{"compound": "ZrTiMoO7", "space_group": "P21/c", "method": "ML-r²SCAN", "isotopically pure average lattice thermal conductivity at 300 K (r2SCAN, BTE) [W/m-K]": 1.9}
{"compound": "Fe2Si4O11", "space_group": "P-1", "system": "at 300 K", "method": "ML-r2SCAN+U", "kL (no isotope scattering) [W/m-K]": 4}
{"compound": "FeBeSi", "space_group": "C2/m", "system": "at 300 K", "method": "ML-r²SCAN", "kL (no isotope scattering) [W/m-K]": 31}
{"compound": "CaMgSc4O8", "space_group": "R3m", "system": "at 300 K", "method": "ML-r²SCAN", "kL (no isotope scattering) [W/m-K]": 10}
{"compound": "SnCaF6", "space_group": "R-3", "method": "ML-r²SCAN", "isotopically pure average lattice thermal conductivity at 300 K (r2SCAN, BTE) [W/m-K]": 1.5}
{"compound": "HgAlSbTe", "space_group": "R3m", "method": "ML-r2SCAN+rVV10", "isotopically pure average lattice thermal conductivity at 300 K (r2SCAN, BTE) [W/m-K]": 1.8}
{"compound": "CuHgCdInTe4", "space_group": "I-4", "system": "temperature: 300", "method": "ML-r²SCAN", "isotopically pure average lattice thermal conductivity at 300 K (r2SCAN, BTE) [W/m-K]": 1.9}
{"compound": "RhCrMgS4", "space_group": "Imma", "method": "ML-r²SCAN", "isotopically pure average lattice thermal conductivity at 300 K (r2SCAN, BTE) [W/m-K]": 21}